Machine-learning estimates (not simulated directly):

compound, symmetry, method, formation energy [eV/atom]
C8Pb, No. 139, ML-vdW-DF3-opt2, 0.19